A fitted model's guesses for materials that may not exist (not first-principles results):

Calculations on ordered Ta₀.₄Nb₀.₆ (No. 115) with ML-r2SCAN yield a highest plasma frequency of 7.13 eV.
Calculations on Li₂Ir₄ZnSb₃ (No. 115) with ML-r2SCAN yield a highest plasma frequency of 4.40 eV.
Calculations on Si3Pd (Pnma) with ML-r2SCAN yield a highest plasma frequency of 2.89 eV.
Calculations on EuRu4In8 (I4/mmm) with ML-r2SCAN yield a highest plasma frequency of 3.70 eV.
Calculations on Li3Si4 (R-3) with ML-r2SCAN yield a highest plasma frequency of 3.59 eV.
With ML-r2SCAN+rVV10, we obtain for PdTi₃Te₈ (No. 166) a highest plasma frequency of 2.98 eV.
With ML-r2SCAN, we obtain for SrAlSnIrOs (No. 51) a highest plasma frequency of 4.06 eV.
Calculations on ZrTi₂BaIr₂Al₃ (No. 38) with ML-r2SCAN yield a highest plasma frequency of 3.07 eV.
Calculations on MgVZn (No. 129) with ML-r2SCAN yield a highest plasma frequency of 4.81 eV.
Calculations on FeCoNi₃ (No. 63) with ML-r2SCAN yield a highest plasma frequency of 6.65 eV.
With ML-r2SCAN, we obtain for HfCo₃Ni₉Te₃ (No. 194) a highest plasma frequency of 2.91 eV.
Calculations on Mg₄Ba₇Al (No. 2) with ML-r2SCAN yield a highest plasma frequency of 1.67 eV.
With ML-r2SCAN, we obtain for Mg4GaIn (P4/mcc) a highest plasma frequency of 6.84 eV.
Calculations on Mn₄Co₃Rh (No. 123) with ML-r2SCAN yield a highest plasma frequency of 4.06 eV.
With ML-r2SCAN, we obtain for Y₂PtCu (No. 11) a highest plasma frequency of 4.45 eV.
Calculations on Eu₂Fe (No. 139) with ML-r2SCAN yield a highest plasma frequency of 2.08 eV.